ML estimates for materials that may not exist (not simulated directly)

Task: estimate the ML-r2SCAN+rVV10 result for the orthorhombic perovskite-structured LaScO$_3$(100)/Ni(111) interface (remark: this method failed a lab check).
Answer: work of separation 1.58 J/m^2

Q: What does ML-r2SCAN+rVV10 give for the antifluorite-structured Na$_2$O(110)/Pt(001) interface (remark: this method failed a lab check)?
A: The work of separation is 1.65 J/m^2.

Task: estimate the ML-r2SCAN+rVV10 result for the orthorhombic perovskite-structured NaTaO$_3$(010)/Tl(0001) interface (remark: this method failed a lab check).
Answer: work of separation 0.40 J/m^2

Task: estimate the ML-r2SCAN+rVV10 result for the Si-terminated caesium chloride-structured RuSi(111)/Ga(010) interface (remark: this method failed a lab check).
Answer: work of separation 2.30 J/m^2

Q: What does ML-r2SCAN+rVV10 give for the M′-fergusonite-structured YTaO$_4$(010)/Pb(001) interface (remark: this method failed a lab check)?
A: The work of separation is 0.33 J/m^2.

Task: estimate the ML-r2SCAN+rVV10 result for In(101) on TaN-ended Ta2N(11−21) (ε-Fe2N structure) (remark: this method failed a lab check).
Answer: work of separation 2.30 J/m^2

Q: What does ML-r2SCAN+rVV10 give for the TaN(001) (rock salt type)/Pd(001) interface (remark: this method failed a lab check)?
A: The work of separation is 3.72 J/m^2.

Task: estimate the ML-r2SCAN+rVV10 result for the lithium niobate-structured LiTaO$_3$(11$\bar{2}$0)/Ag(001) interface (remark: this method failed a lab check).
Answer: work of separation 0.73 J/m^2

Task: estimate the ML-r2SCAN+rVV10 result for the paratellurite-structured TeO$_2$(101)/Bi(0001) interface (remark: this method failed a lab check).
Answer: work of separation 0.28 J/m^2

Q: What does ML-r2SCAN+rVV10 give for Os(0001) on SnO(001) (litharge structure) (remark: this method failed a lab check)?
A: The work of separation is 1.96 J/m^2.

Task: estimate the ML-r2SCAN+rVV10 result for the W5Si3-structured W$_5$Si$_3$(101)/Ag(111) interface (remark: this method failed a lab check).
Answer: work of separation 2.50 J/m^2

Q: What does ML-r2SCAN+rVV10 give for the orthorhombic perovskite-structured LaGaO$_3$(010)/Sb(0001) interface (remark: this method failed a lab check)?
A: The work of separation is 1.15 J/m^2.

Task: estimate the ML-r2SCAN+rVV10 result for the Sn-terminated 211 MAX-structured Zr$_2$SnC(0001)/Au(111) interface (remark: this method failed a lab check).
Answer: work of separation 2.24 J/m^2

Q: What does ML-r2SCAN+rVV10 give for Pb(001) on CaSnO3(001) (orthorhombic perovskite structure) (remark: this method failed a lab check)?
A: The work of separation is 0.68 J/m^2.

Task: estimate the ML-r2SCAN+rVV10 result for Cu(111) on Re-ended ReB2(0001) (rhenium diboride structure) (remark: this method failed a lab check).
Answer: work of separation 4.06 J/m^2

Q: What does ML-r2SCAN+rVV10 give for the C40-structured NbSi$_2$(0001)/Pt(111) interface (remark: this method failed a lab check)?
A: The work of separation is 5.08 J/m^2.

Q: What does ML-r2SCAN+rVV10 give for Cu(111) on Al2SiO5(001) (andalusite structure) (remark: this method failed a lab check)?
A: The work of separation is 0.83 J/m^2.

Task: estimate the ML-r2SCAN+rVV10 result for Nb(110) on YF3(001) (β-YF3 structure) (remark: this method failed a lab check).
Answer: work of separation 1.01 J/m^2

Q: What does ML-r2SCAN+rVV10 give for Cu3Au(111) on BAs(110) (zinc blende structure) (remark: this method failed a lab check)?
A: The work of separation is 1.88 J/m^2.

Q: What does ML-r2SCAN+rVV10 give for the B-type pentoxide-structured Ta$_2$O$_5$(110)/AgMg(110) interface (remark: this method failed a lab check)?
A: The work of separation is 1.22 J/m^2.

Q: What does ML-r2SCAN+rVV10 give for In(101) on YB6(111) (calcium hexaboride structure) (remark: this method failed a lab check)?
A: The work of separation is 0.95 J/m^2.

Q: What does ML-r2SCAN+rVV10 give for Ni(111) on Al-ended Ti3AlC2(0001) (312 MAX structure) (remark: this method failed a lab check)?
A: The work of separation is 4.25 J/m^2.

Q: What does ML-r2SCAN+rVV10 give for Pd(001) on B-ended ScB2(11−21) (aluminium diboride structure) (remark: this method failed a lab check)?
A: The work of separation is 4.54 J/m^2.

Task: estimate the ML-r2SCAN+rVV10 result for Hf(0001) on W2B(101) (CuAl2 structure) (remark: this method failed a lab check).
Answer: work of separation 5.06 J/m^2

Task: estimate the ML-r2SCAN+rVV10 result for the scheelite-structured CaWO$_4$(112)/Zr(0001) interface (remark: this method failed a lab check).
Answer: work of separation 2.16 J/m^2

Q: What does ML-r2SCAN+rVV10 give for the rutile-structured RuO$_2$(100)/Fe(110) interface (remark: this method failed a lab check)?
A: The work of separation is 3.67 J/m^2.

Q: What does ML-r2SCAN+rVV10 give for the Mo-terminated CuAl2-structured Mo$_2$B(001)/Pb(111) interface (remark: this method failed a lab check)?
A: The work of separation is 2.60 J/m^2.

Task: estimate the ML-r2SCAN+rVV10 result for the MnP-structured PdSi(011)/Bi(0001) interface (remark: this method failed a lab check).
Answer: work of separation 0.92 J/m^2

Q: What does ML-r2SCAN+rVV10 give for the rock salt-structured KCl(001)/In(101) interface (remark: this method failed a lab check)?
A: The work of separation is 0.25 J/m^2.

Task: estimate the ML-r2SCAN+rVV10 result for CuAu(101) on TiO2-ended BaTiO3(001) (cubic perovskite structure) (remark: this method failed a lab check).
Answer: work of separation 1.11 J/m^2

Task: estimate the ML-r2SCAN+rVV10 result for the Fe2P-structured Pd$_2$Si(0001)/Ga(010) interface (remark: this method failed a lab check).
Answer: work of separation 2.41 J/m^2

Q: What does ML-r2SCAN+rVV10 give for Li(110) on ZrN(110) (rock salt structure) (remark: this method failed a lab check)?
A: The work of separation is 2.48 J/m^2.